ML estimates (not first-principles results):

When a-Mo26B52H22 (at.%, mass density 1.820 g cm⁻³) is calculated with ML-r2SCAN+rVV10 (remark: a learned potential made the glass), the ΔE_form is 0.06 eV/atom.

We ran ML-r2SCAN+rVV10 on a-B2O3–ZrO2–K2O–Al2O3 (64.9 mol% B2O3, 19.8 mol% ZrO2, 9 mol% K2O, 6.3 mol% Al2O3) (remark: a learned potential made the glass) and found that its ΔE_form is -2.73 eV/atom.

When amorphous In83Al10Si7 oxide is calculated with ML-r2SCAN+rVV10 (remark: a learned potential made the glass), the ΔE_form is -2.01 eV/atom.

When a-ZrO2–MgO–TeO2 (77 mol% ZrO2, 16 mol% MgO, 7 mol% TeO2) is calculated with ML-r2SCAN+rVV10 (remark: a learned potential made the glass), the ΔE_form is -3.39 eV/atom.

When a-Al2O3–SnO2–TiO2 (47.1 mol% Al2O3, 44.1 mol% SnO2, 8.8 mol% TiO2) is calculated with ML-r2SCAN+rVV10 (remark: a learned potential made the glass), the ΔE_form is -2.71 eV/atom.

We ran ML-r2SCAN+rVV10 on a-B2O3–CaO (36.1 mol% B2O3, 63.9 mol% CaO) (remark: a learned potential made the glass) and found that its ΔE_form is -2.98 eV/atom.

When a-Ta2O5–Al2O3–HfO2 (56.5 mol% Ta2O5, 17.4 mol% Al2O3, 26.1 mol% HfO2) is calculated with ML-r2SCAN+rVV10 (remark: a learned potential made the glass), the ΔE_form is -3.15 eV/atom.

We ran ML-r2SCAN+rVV10 on a-Y2O3–TiO2–HfO2 (50.4 mol% Y2O3, 27.1 mol% TiO2, 22.6 mol% HfO2) (remark: a learned potential made the glass) and found that its ΔE_form is -3.77 eV/atom.

When a-ZnO–In2O3–MgO (71.3 mol% ZnO, 14.9 mol% In2O3, 13.8 mol% MgO) is calculated with ML-r2SCAN+rVV10 (remark: a learned potential made the glass), the ΔE_form is -1.74 eV/atom.

We ran ML-r2SCAN+rVV10 on a-SnO2–WO3–GeO2 (46 mol% SnO2, 37 mol% WO3, 17 mol% GeO2) (remark: a learned potential made the glass) and found that its ΔE_form is -1.90 eV/atom.

When a-In2O3–GeO2–SnO2–ZnO (53.8 mol% In2O3, 21.5 mol% GeO2, 13.8 mol% SnO2, 10.8 mol% ZnO) is calculated with ML-r2SCAN+rVV10 (remark: a learned potential made the glass), the ΔE_form is -1.77 eV/atom.

We ran ML-r2SCAN+rVV10 on a-W0.7Ba0.25Si0.05O1.49N0.64 (remark: a learned potential made the glass) and found that its ΔE_form is -2.10 eV/atom.

We ran ML-r2SCAN meta-GGA on amorphous Co60Zr9B12P19 alloy (at.%) (remark: a learned potential made the glass) and found that its ΔE_form is -0.29 eV/atom.

We ran ML-r2SCAN+rVV10 on a-As35Te16Se49 (at.%) (remark: a learned potential made the glass) and found that its ΔE_form is 0.01 eV/atom.

When a-Ge71Se24S5 (at.%) is calculated with ML-r2SCAN+rVV10 (remark: a learned potential made the glass), the ΔE_form is 0.04 eV/atom.

When a-Si0.34La0.3Zr0.24Hf0.12O0.93N0.62 is calculated with ML-r2SCAN+rVV10 (remark: a learned potential made the glass), the ΔE_form is -2.67 eV/atom.

When amorphous Hf61In22Bi17 oxide is calculated with ML-r2SCAN+rVV10 (remark: a learned potential made the glass), the ΔE_form is -3.01 eV/atom.

We ran ML-r2SCAN+rVV10 on a-B21C59N20 (at.%, mass density 2.652 g cm⁻³) (remark: a learned potential made the glass) and found that its ΔE_form is 0.07 eV/atom.

When amorphous Ni83Ta17 oxynitride with 56% N is calculated with ML-r2SCAN+rVV10 (remark: a learned potential made the glass), the ΔE_form is -0.78 eV/atom.

When a-In2O3–WO3–Ga2O3–SnO2 (42.6 mol% In2O3, 45.6 mol% WO3, 4.4 mol% Ga2O3, 7.4 mol% SnO2) is calculated with ML-r2SCAN+rVV10 (remark: a learned potential made the glass), the ΔE_form is -1.99 eV/atom.

When a-MgO–TeO2–Ga2O3–P2O5 (59 mol% MgO, 31.7 mol% TeO2, 6.6 mol% Ga2O3, 2.7 mol% P2O5) is calculated with ML-r2SCAN+rVV10 (remark: a learned potential made the glass), the ΔE_form is -2.22 eV/atom.

When a-Al2O3–TeO2 (41.8 mol% Al2O3, 58.2 mol% TeO2) is calculated with ML-r2SCAN+rVV10 (remark: a learned potential made the glass), the ΔE_form is -2.24 eV/atom.

When a-TiO2-ZrO2 (molar ratio 88:12) is calculated with ML-r2SCAN+rVV10 (remark: a learned potential made the glass), the ΔE_form is -3.34 eV/atom.

We ran ML-r2SCAN+rVV10 on amorphous Zr57Sr43 oxynitride with 70% N (remark: a learned potential made the glass) and found that its ΔE_form is -2.08 eV/atom.